Learned estimates of DFT results for known or invented materials

* HgZnS2 (#33): ML-r2SCAN+SOC conduction spin splitting 0.0 meV
* Ge4H8O2S2 (P21/c): ML-r2SCAN+SOC conduction spin splitting 0.0 meV
* FrYI4 (#15): ML-r2SCAN+SOC conduction spin splitting 0.0 meV
* Ga2I3 (P21/c): ML-r2SCAN+SOC conduction spin splitting 0.0 meV
* SrZn(CO3)2 (#148): ML-r2SCAN+SOC conduction spin splitting 0.0 meV
* K4H2IBr (#150): ML-r2SCAN+SOC conduction spin splitting 0.0 meV
* AgInP2Se6 (P-31c): ML-r2SCAN+SOC conduction spin splitting 0.0 meV
* Ge13H4F5P (#2): ML-r2SCAN+SOC conduction spin splitting 0.0 meV
* C6H10CuN8O6 (#2): ML-r2SCAN+SOC conduction spin splitting 0.0 meV
* SrP3 (#12): ML-r2SCAN+SOC conduction spin splitting 0.0 meV
* CsRbAsO3 (#12): ML-r2SCAN+SOC conduction spin splitting 0.0 meV
* Rb2MgS4 (#227): ML-r2SCAN+SOC conduction spin splitting 0.0 meV
* Ag4CrO5 (#15): ML-r2SCAN+SOC conduction spin splitting 0.0 meV
* Ca2Ga2S5 (#164): ML-r2SCAN+SOC conduction spin splitting 0.0 meV
* AuPOSe (P21): ML-r2SCAN+SOC conduction spin splitting 28.5 meV
* Rb7TaB2PbS10 (#82): ML-r2SCAN+SOC conduction spin splitting 48.9 meV
* C11H13N3O9Cd (#2): ML-r2SCAN+SOC conduction spin splitting 0.0 meV
* Sn2TaO6 (P21/c): ML-r2SCAN+SOC conduction spin splitting 0.0 meV
* KGd(SO4)2 (P1): ML-r2SCAN+SOC conduction spin splitting 14.6 meV
* K2ZrBe2SiO7 (#34): ML-r2SCAN+SOC conduction spin splitting 0.0 meV
* La2TiO5 (#36): ML-r2SCAN+SOC conduction spin splitting 0.1 meV
* InGa31O48 (#146): ML-r2SCAN+SOC conduction spin splitting 0.0 meV
* GaBiO3 (#62): ML-r2SCAN+SOC conduction spin splitting 0.0 meV
* C7H11O15S2As3 (#2): ML-r2SCAN+SOC conduction spin splitting 0.0 meV